# ML estimates for possibly hypothetical materials (not simulated directly)

Task: estimate the ML-r2SCAN result for Tm2Pt6SnSi in C2/m.
Answer: plasma frequency 3.5 eV

Task: estimate the ML-r2SCAN, from the Fermi surface result for AcNi2Sn2 in Fddd.
Answer: directionally averaged Drude plasma energy 3.4 eV

Q: What does ML-r2SCAN give for CaLaMn8 in P-3m1?
A: The plasma frequency is 1.8 eV.

Task: estimate the ML-r2SCAN result for Ba2Cu3S in Cm.
Answer: plasma frequency 2.4 eV

Task: estimate the ML-r2SCAN, from the Fermi surface result for Zr3AuB4 in Pmmm.
Answer: directionally averaged Drude plasma energy 3.7 eV

Q: What does ML-r2SCAN, from the Fermi surface give for Y4V3Se8 in P3m1?
A: The directionally averaged Drude plasma energy is 1.2 eV.

Q: What does ML-r2SCAN give for SrLaAg2Pd4Pt4Rh4 in R3m?
A: The plasma frequency is 3.4 eV.

Task: estimate the ML-r2SCAN result for Co2Ni in Cmcm.
Answer: plasma frequency 6.6 eV

Task: estimate the ML-r2SCAN result for HfMg3 in I4/mmm.
Answer: plasma frequency 3.9 eV

Task: estimate the ML-r2SCAN result for Ba2Ni3AuSb4 in Fmm2.
Answer: plasma frequency 3.4 eV

Task: estimate the ML-r2SCAN result for Zr2Mn2BeCo12P9 in P-3m1.
Answer: plasma frequency 2.0 eV

Q: What does ML-r2SCAN give for Ca2LaPd in Pnma?
A: The r2SCAN plasma frequency is 1.7 eV.

Task: estimate the ML-r2SCAN result for ThYIrAu in F-43m.
Answer: plasma frequency 5.3 eV

Q: What does ML-r2SCAN give for Mg2Sc3Ti2V2Ni3 in R-3m?
A: The plasma frequency is 1.7 eV.

Task: estimate the ML-r2SCAN result for Ca3In2Sn4 in C2/m.
Answer: plasma frequency 2.1 eV

Task: estimate the ML-r2SCAN result for Sr6MgGa5 in Immm.
Answer: plasma frequency 4.0 eV

Q: What does ML-r2SCAN, from the Fermi surface give for La2Mn2Al4CuSn8 in P3m1?
A: The directionally averaged Drude plasma energy is 3.2 eV.

Task: estimate the ML-r2SCAN result for HfZrGa2 in Amm2.
Answer: plasma frequency 4.2 eV

Task: estimate the ML-r2SCAN result for Zr2VFe5Ni5B5 in P-6m2.
Answer: plasma frequency 2.0 eV

Task: estimate the ML-r2SCAN result for Sc2RuAl3 in P63/mmc.
Answer: plasma frequency 2.8 eV

Task: estimate the ML-r2SCAN result for Ni5PdGa2 in Pbam.
Answer: plasma frequency 3.7 eV

Task: estimate the ML-r2SCAN result for LaPdAs in P-6m2.
Answer: plasma frequency 1.8 eV

Q: What does ML-r2SCAN give for Ti24Al7Ni4Ge in I4/m?
A: The plasma frequency is 1.5 eV.

Task: estimate the ML-r2SCAN+rVV10 result for LaGaSn in Cmcm.
Answer: plasma frequency 3.5 eV

Task: estimate the ML-r2SCAN, from the Fermi surface result for Hf4MnAg in F-43m.
Answer: directionally averaged Drude plasma energy 1.8 eV

Q: What does ML-r2SCAN give for La2Pt4AlGe3 in P-4m2?
A: The plasma frequency is 4.3 eV.

Q: What does ML-r2SCAN give for Fe3Co3Ir2 in Amm2?
A: The plasma frequency is 4.4 eV.

Task: estimate the ML-r2SCAN result for LaScPt2Zn2 in R3.
Answer: plasma frequency 3.3 eV

Task: estimate the ML-r2SCAN result for PdPt4Ge2 in P42/mnm.
Answer: plasma frequency 4.2 eV

Q: What does ML-r2SCAN give for ZnFe2GePt7 in P1?
A: The plasma frequency is 3.3 eV.

Q: What does ML-r2SCAN give for Y6Pd5Ga in Cmmm?
A: The plasma frequency is 4.4 eV.

Q: What does ML-r2SCAN give for CaScNi2Al4 in Amm2?
A: The plasma frequency is 4.1 eV.